a-Se-Ge-As (34 at.% Ge and 23 at.% As, balance Se) was studied in ML-r²SCAN with HSE06's shift (remark: a learned potential made the glass; this method failed a lab check), where its predicted Tauc gap equals 1.04 eV.
Within ML-r2SCAN meta-GGA, the Dy3SnC(211) surface (space group Pm-3m, No. 221) is found to have a work function of 2.89 eV.